Predictions of a model fitted to DFT for materials that may not exist (not calculations).

compound & space group & case & functional & E$_{form}$ [eV] \\
\hline
Co$_6$FeZr$_2$ & Fmmm, orthorhombic & neutral Fe-site vacancy, μ_Fe at the Fe-rich limit & ML-DFT (r2SCAN) & 1.9 \\
MoNb$_6$Ta$_3$ & P2$_1$/m, monoclinic & neutral Nb-site vacancy, μ_Nb at the Nb-rich limit & ML-DFT (r2SCAN) & 2.8 \\
Cs$_2$F$_6$IrNa & Fm-3m, cubic & neutral F-site vacancy, μ_F at the F-rich limit & ML-DFT (r2SCAN) & 4.6 \\
SmRh2Ga2 & P4/nmm & neutral Rh vacancy, Rh-rich & ML-DFT (r2SCAN) & 1.6 \\
F$_6$PtSr & R-3m, rhombohedral & neutral F-site vacancy, μ_F at the F-rich limit & ML-DFT (r2SCAN) & 3.3 \\
Al$_2$In$_9$P$_{12}$Y & P-1, triclinic & neutral P-site vacancy, μ_P at the P-rich limit & ML-DFT (r2SCAN) & 2.8 \\
AuFe$_2$GaS$_4$ & I-42m, tetragonal & neutral Au-site vacancy, μ_Au at the Au-rich limit & ML-DFT (r2SCAN) & 0.4 \\
Li$_3$MgSi$_4$ & C2, monoclinic & neutral Si-site vacancy, μ_Si at the Si-rich limit & ML-DFT (r2SCAN) & 0.8 \\
spinel Cr$_2$Se$_4$Zn & - & neutral Se-site vacancy, μ_Se at the Se-rich limit & ML-DFT (r2SCAN) & 3.2 \\
AsAuCu$_7$MgRh$_2$ & P6/mmm, hexagonal & neutral Mg-site vacancy, μ_Mg at the Mg-rich limit & ML-DFT (r2SCAN) & 2.3 \\
La5Fe2Ge5 & P4/mmm & neutral Ge vacancy, Ge-rich & ML-DFT (r2SCAN) & 1.9 \\
CaGe$_4$Ni$_6$ & R-3m, rhombohedral & neutral Ni-site vacancy, μ_Ni at the Ni-rich limit & ML-DFT (r2SCAN) & 0.5 \\